Estimates for ideal, clean interfaces

CaCu5-type ThIr5 (10-10) grown on hexagonal Pt2Si3 (0001); estimated r²SCAN+rVV10; work per unit area to separate the interface into two free surfaces 4.07 J m⁻²
orthorhombic MgSiN2 (010) grown on rhombohedral CaCO3 (10-14); estimated r²SCAN+rVV10; work per unit area to separate the interface into two free surfaces 1.08 J m⁻²
trigonal Ta2C (0001) grown on trigonal Pr2O2S (0001); estimated r²SCAN+rVV10 (remark: this method failed a lab check: work of separation); work per unit area to separate the interface into two free surfaces 2.05 J m⁻²
P63/mmc Hf2S(0001) on P-62m Pd2Ge(10-10); estimated r²SCAN+rVV10; work per unit area to separate the interface into two free surfaces 4.18 J m⁻²
tetragonal Sr4As2O (001) grown on cubic YN (100); estimated r²SCAN+rVV10; work per unit area to separate the interface into two free surfaces 0.64 J m⁻²
Mg(0001) on Pd2Si(0001) (Fe2P structure); estimated r²SCAN+rVV10 (remark: this method has passed no lab check, and failed one on pairs that react); reversible work per unit area to separate the interface into two free surfaces 2.42 J m⁻²
hexagonal CuS (0001) grown on cubic NdB6 (111); estimated r²SCAN+rVV10; work per unit area to separate the interface into two free surfaces 1.34 J m⁻²
monoclinic Cu2SiSe3 (010) grown on cubic SrTiO3 (110); estimated r²SCAN+rVV10; work per unit area to separate the interface into two free surfaces 1.33 J m⁻²
trigonal Sb2Te (0001) grown on D03 LaMg3 (100); estimated r²SCAN+rVV10; work per unit area to separate the interface into two free surfaces 1.9 J m⁻²
hexagonal NbSe2 (0001) grown on orthorhombic Pd3Te2 (110); estimated r²SCAN+rVV10; work per unit area to separate the interface into two free surfaces 0.69 J m⁻²
TiSi2 (001) (Cmcm) grown on orthorhombic Ti9Se2 (010); estimated r²SCAN+rVV10; work per unit area to separate the interface into two free surfaces 2.7 J m⁻²
Pb (001)–NaF (110) (rock salt structure) interface; estimated r²SCAN+rVV10 (remark: this method failed a lab check: a work of adhesion's change between two substrates); reversible work per unit area to separate the interface into two free surfaces 0.31 J m⁻²
hexagonal Mo2GaC (10-10) grown on MAX-phase Ti2AlN (10-10); estimated r²SCAN+rVV10; work per unit area to separate the interface into two free surfaces 4.15 J m⁻²
Pnma TiSi(210) on P4/nmm InBi(001); estimated r²SCAN+rVV10; work per unit area to separate the interface into two free surfaces 0.91 J m⁻²
CsCl-type YbPd (110) grown on trirutile MgSb2O6 (101); estimated r²SCAN+rVV10 (remark: this method failed a lab check: work of separation); work per unit area to separate the interface into two free surfaces 2.89 J m⁻²
cubic TiC (100) grown on rhombohedral CsICl2 (10-11); estimated r²SCAN+rVV10 (remark: this method failed a lab check: work of separation); work per unit area to separate the interface into two free surfaces 0.72 J m⁻²